These calculated values have been blurred a little, so none is exact

{"formula": "bixbyite In2O3", "case": "Al_In-Zn_In complex", "xc": "approximate HSE06", "remark": "the host may rearrange around Al_In–Zn_In(+1)", "transition level for +1/0 relative to the VBM [eV]": 0.97}
{"formula": "cubic Sc2O3", "case": "F on O's site next to a vacancy of Sc", "xc": "approximate HSE06", "remark": "the host may rearrange around F_O–v_Sc(+2); the host may rearrange around F_O–v_Sc(+1)", "ε(+2/+1) − E_V [eV]": 0.76}
{"formula": "α-Al2O3", "case": "Al vacancy", "xc": "approximate HSE06", "remark": "v_Al can rearrange into a lower defect", "-2/-3 thermodynamic level (from VBM) [eV]": 2.04}
{"formula": "monoclinic HfO2", "sg": "P21/c", "case": "complex of Sr on the Hf sublattice and C on the O sublattice at nearest-neighbour separation", "xc": "approximate HSE06", "thermodynamic charge transition level (-3/-4) from the valence band [eV]": 4.78}
{"formula": "zinc-blende SiGe", "case": "P on Ge's site next to interstitial H, an ordered alloy", "xc": "approximate HSE06", "remark": "at or just beyond a band edge in HSE06", "transition level above valence band (+2/0) [eV]": -0.44}
{"formula": "silicon", "case": "Al at a site normally held by Si paired with Se substituting for Si at nearest-neighbour distance", "xc": "approximate HSE06", "remark": "at or just beyond a band edge in HSE06", "ε(0/-1) − E_V [eV]": 0.74}
{"formula": "baddeleyite (ZrO2)", "case": "F at a site normally held by O in the first coordination shell of the F_O substitutional defect", "xc": "approximate HSE06", "energy of the +1/0 transition above the valence band top [eV]": 5.06}
{"formula": "β-Si3N4", "case": "P on Si's site", "xc": "approximate HSE06", "transition level above valence band (+1/-1) [eV]": 4.25}